Estimates for ideal, clean interfaces

crystal; theory; remark; result
tetragonal TaAs (103)/B20 PdGa (100) interface; ML-estimated r2SCAN+rVV10; -; ideal work of separation (W_sep) 1.76 J/m^2
Ag (111) deposited on LaB6 (111); ML-estimated r2SCAN+rVV10; this method has passed no lab check, and failed one on pairs that react; separation work 1.32 J/m^2